Surrogate-model predictions

- Ru(0001)/TlBiTe₂(0001) stack: ML-r2SCAN+rVV10 (remark: this method failed a lab check: work of separation) work of separation 0.98 J/m²
- ZrIr₃(111)/BaNiO₃(101̄0) stack: ML-r2SCAN+rVV10 (remark: this method failed a lab check: work of separation) work of separation 1.7 J/m²